ML-HSE predicts that orthorhombic Ba3Ca4O7 [Immm] has a formation enthalpy of -2.71 eV per atom.